Machine-learning estimates, not calculations

{"compound": "monoclinic HfO2", "system": "one Ba atom in place of a host Hf atom and the La_Hf substitutional defect side by side", "method": "ML-HSE06", "binding energy when E_F lies at the conduction band's bottom [eV]": -0.08}
{"compound": "rhombohedral LaAlO3", "space_group": "R-3c", "system": "Cl-on-O substitution immediately neighbouring one F atom in an interstitial position", "method": "ML-HSE06", "binding energy (positive if they attract) (Cl_O(+2) + F_i(+1) → Cl_O–F_i(+3)) [eV]": 0.98}
{"compound": "4H-SiC", "space_group": "P63mc", "system": "Ge_C substitutional defect with a single B atom replacing C as its nearest neighbour", "method": "estimated HSE06", "binding energy at E_F = the conduction band's bottom [eV]": 0.03}
{"compound": "c-BN", "system": "Sn substituting for B beside Ga replacing a B atom", "method": "ML-estimated HSE06", "charge-conserving binding energy for Ga_B(0) + Sn_B(+1) → Ga_B–Sn_B(+1) [eV]": -0.33}
{"compound": "zinc-blende GaAs", "space_group": "F-43m", "system": "nearest-neighbor pair of a vacant Ga site and substitutional F on the As sublattice", "method": "ML-HSE06", "binding energy (positive if they attract) (F_As(+2) + v_Ga(-2) → F_As–v_Ga(0)) [eV]": 2.52}
{"compound": "hexagonal GaN", "system": "1NN complex of Na occupying one Ga site with In at a site normally held by Ga", "method": "ML-HSE06", "binding energy (attraction positive) for In_Ga(0) + Na_Ga(0) → In_Ga–Na_Ga(0) [eV]": 0.04}
{"compound": "bixbyite In2O3", "space_group": "Ia-3", "system": "P_O-V_O pair", "method": "ML-estimated HSE06", "binding energy with pair and constituents neutral [eV]": 1.94}
{"compound": "SiGe, ordered as zinc blende (the real alloy is random)", "system": "B substituting for Ge paired with a Cd_Si substitution", "method": "ML-predicted HSE06", "binding energy for E_F pinned at the valence band's top [eV]": 0.43}
{"compound": "InGaZnO4", "space_group": "P2/m", "system": "nearest-neighbor pair of a Be interstitial and a Li_Zn substitution, an ordered alloy", "method": "surrogate HSE06", "binding energy (positive if they attract) (between neutral defects) [eV]": 3.78}
{"compound": "2H-WSe2", "space_group": "P63/mmc", "system": "As_W-Nb_W complex", "method": "ML-estimated HSE06", "binding energy (positive if they attract) (between neutral defects) [eV]": 0.51}
{"compound": "α-quartz SiO2", "space_group": "P3221", "system": "F substituting for O next to Te occupying one O site", "method": "estimated HSE06", "fixed-charge binding energy (q = -1) [eV]": 1.35}
{"compound": "c-Si", "system": "F_Si substitution next to a nitrogen atom at an interstitial site", "method": "surrogate HSE06", "fixed-charge binding energy for F_Si(+1) + N_i(0) → F_Si–N_i(+1) [eV]": 2.89}
{"compound": "2H-AlN", "system": "Ga on Al's site next to interstitial Mn", "method": "estimated HSE06", "neutral-state association energy [eV]": 0.12}
{"compound": "alpha-CaF2", "system": "Ga on Ca's site next to O on F's site", "method": "ML-estimated HSE06", "binding energy (positive if they attract) (Fermi level at mid-gap) [eV]": 1.7}
{"compound": "zinc-blende GaSb", "system": "Cl atom at an interstitial site beside Be in place of one Ga atom", "method": "ML-estimated HSE06", "binding energy of the neutral pair [eV]": 0.92}
{"compound": "β-Si3N4", "system": "interstitial H atom as a nearest neighbour of Sc occupying one Si site", "method": "surrogate HSE06", "binding energy (positive if they attract) (Fermi level at the conduction band's bottom) [eV]": -0.18}
{"compound": "zinc-blende ZnS", "space_group": "F-43m", "system": "empty S lattice site with a single Be interstitial as its nearest neighbour", "method": "ML-predicted HSE06", "neutral complex dissociation energy [eV]": 1.98}
{"compound": "wurtzite ZnO", "system": "Cl replacing an O atom beside C on the Zn site", "method": "surrogate HSE06", "binding energy associated with C_Zn(0) + Cl_O(+1) → C_Zn–Cl_O(+1) [eV]": 1}
{"compound": "β-Ga2O3", "space_group": "C2/m", "system": "In on Ga's site next to interstitial Ni", "method": "ML-HSE06", "pair binding energy at total charge 0 [eV]": 0.13}
{"compound": "diamond-cubic Ge", "system": "extra, interstitial H atom paired with a Li interstitial", "method": "estimated HSE06", "neutral binding energy [eV]": 1.44}
{"compound": "rutile SnO2", "system": "1NN complex of Br substituting for O with the Ti-on-Sn substitution", "method": "ML-HSE06", "complex binding energy, Br_O(+2) + Ti_Sn(+1) → Br_O–Ti_Sn(+3) [eV]": 0.61}
{"compound": "antiferrodistortive SrTiO3", "system": "Ga_Sr-P_O pair", "method": "ML-HSE06", "association energy for Ga_Sr(+1) + P_O(+5) → Ga_Sr–P_O(+6) [eV]": 1.19}
{"compound": "hexagonal La2O3", "system": "one Ni atom in an interstitial position with one O atom in an interstitial position as its nearest neighbour", "method": "ML-predicted HSE06", "binding energy (positive if they attract) (between neutral defects) [eV]": 1.73}
{"compound": "Hf0.5Zr0.5O2 in hafnia's polar orthorhombic form, with Hf and Zr in alternate (001) planes", "system": "Al_Hf-Ti_Zr complex", "method": "ML-predicted HSE06", "binding energy (attraction positive) for Al_Hf(-1) + Ti_Zr(-1) → Al_Hf–Ti_Zr(-2) [eV]": -0.03}
{"compound": "HfSiO4", "space_group": "I41/amd", "system": "interstitial Be next to interstitial vanadium (V, which isn't a vacancy)", "method": "ML-estimated HSE06", "binding energy for Be_i[2+] + vanadium_i[0] → (Be_i–vanadium_i)[2+] (positive if bound) [eV]": 0.63}
{"compound": "α-beryllium oxide", "system": "defect pair of O-site Te and interstitial vanadium", "method": "surrogate hybrid DFT (HSE06)", "association energy for EF at the VBM (positive = bound) [eV]": -2.66}
{"compound": "baddeleyite (ZrO2)", "system": "missing Zr atom paired with a Li_i interstitial", "method": "ML-predicted HSE06", "binding energy associated with v_Zr(0) + Li_i(+1) → v_Zr–Li_i(+1) [eV]": 1.72}